Provenance: each value below was estimated by a machine-learned model emulating the named method, and none was calculated or measured. Some random noise has been added.

The short answer is that the ML-r2SCAN dopant segregation energy (best interface site relative to the semiconductor interior, negative if the interface is preferred) for interstitial Hf at the Si(001) face beneath a layer of Re (remark: an idealized interface) is -3.8 eV.
With the ML-r2SCAN functional, the relaxed separation work (lower of the values for leaving the impurity on the film or on the substrate) for the Ru(0001)/Ga-ended Ti2GaC(0001) (211 MAX structure) boundary decorated with 7.0 Cl atoms per square nanometre (remark: not checked against measurements) works out to 0.0 J/m2.
The interfacial work of separation (both surfaces relaxed, impurity retained by the one that binds it more strongly) that ML-r2SCAN assigns to Y2SiO5(001) (X2 oxyorthosilicate structure) coated with Pd(111), with an amount of N equivalent to 3/4 ML at the boundary (remark: not checked against measurements) is 0.1 J/m2.
ML-HSE06 predicts the association energy (energy released on pairing, with all species neutral) for a defect pair in hafnon, HfSiO4 with a single Cu interstitial next to an extra Pt atom between lattice sites to be 1.55 eV.
Based on ML-HSE06, the trapping energy (energy released when the neutral cluster binds one more neutral interstitial) for a single ZnV defect in silicon after capturing the Zn interstitial is estimated at 4.3 eV.
In this work, the pairwise binding energy for B occupying one W site and a vacancy left by a missing S atom side by side in bulk 2H-WS2 (remark: all defects neutral) at the ML-HSE06 level is about 1.2 eV.
ML-r2SCAN dopant segregation energy (positive if the dopant prefers the semiconductor interior to every interface site) for the VGe2/Si(110) heterointerface hosting one N atom in place of a host Si atom (remark: an idealized interface): -2.2 eV.
ML-HSE06 | a complex of a vacancy on the Se sublattice and one La atom in place of a host Mo atom at nearest-neighbour separation in monolayer MoSe2 (remark: all defects neutral) | binding energy | 2.3 eV
The binding energy (cost of moving the two defects far apart, all species neutral) for a pair of adjacent defects in zinc-blende ZnS comprising the Si_S substitutional defect and Sb at a site normally held by S, according to ML-HSE06, is 1.9 eV.
Applied to the Ir(111)/ZnO(10-10) (wurtzite structure) boundary decorated with 6.0e14 Cl atoms per square centimetre (remark: this method failed a lab check: a work of adhesion's change between two substrates), ML-r2SCAN+rVV10 gives the work of separation after relaxation as about 0.4 J/m².
Note on the 1NN complex of Al at an interstitial site with the Ru-on-Si substitution in silicon: binding energy (drop in energy from two distant neutral defects to one neutral pair) with ML-HSE06 is 2.6 eV.
